These calculated values have been blurred a little, so none is exact

## w-AlN, Ga substituting for Al paired with a Si atom occupying an Al site
approximate HSE06 results
+1/-1 ionization level above the VBM: 5.47 eV

## o-HfO2 [Pca21], Ta at a site normally held by Hf immediately neighbouring a single Sr atom replacing Hf
approximate HSE06 results
remark: the host may rearrange around Sr_Hf–Ta_Hf(+1)
+1/-1 charge-state transition energy above the VBM: 0.71 eV

## β-Si3N4 [P63/m], Ti_Si substitutional defect as a nearest neighbour of C on the Si sublattice
approximate HSE06 results
transition level above valence band (0/-1): 3.88 eV

## rutile SnO2 [P42/mnm], Ta on Sn's site next to a vacancy of Sn
approximate HSE06 results
remark: Ta_Sn–v_Sn can rearrange into a lower defect
transition level above valence band (-2/-3): 2.18 eV

## wurtzite GaN, complex of In replacing a Ga atom and the N vacancy
approximate HSE06 results
+2/+1 thermodynamic level (from VBM): 0.08 eV

## cubic BN, first-neighbour pair formed by Be substituting for B and an empty N lattice site
approximate HSE06 results
remark: Be_B–v_N(-2) has rearranged away from the named sites
transition level for -1/-2 relative to the VBM: 5.49 eV

## monoclinic ZrO2, Ga-on-Zr substitution with the Ta-on-Zr substitution as its nearest neighbour
approximate HSE06 results
ε(+1/0) referenced to the valence band edge: 0.47 eV

## bixbyite In2O3, Zr on In's site next to interstitial O
approximate HSE06 results
E(+2/+1) − E_VBM: 0.75 eV

## 4H-SiC, one As atom in place of a host Si atom adjacent to one N atom in place of a host C atom
approximate HSE06 results
+2/+1 charge-state transition energy above the VBM: 2.08 eV

## α-quartz SiO2 [P3221], P_Si-P_Si complex
approximate HSE06 results
remark: the host may rearrange around P_Si–P_Si(0); the host may rearrange around P_Si–P_Si(-2)
ε(0/-2) referenced to the valence band edge: 6.45 eV

## 2H-MoS2, nearest-neighbor pair of a V_Mo vacancy and Ti at a Mo site
approximate HSE06 results
energy of the -1/-2 transition above the valence band top: 0.28 eV

## HfZrO4 [Pc], nearest-neighbor pair of the oxygen vacancy and substitutional carbon on the oxygen sublattice, an ordered alloy
approximate HSE06 results
transition level above valence band (+2/0): 2.84 eV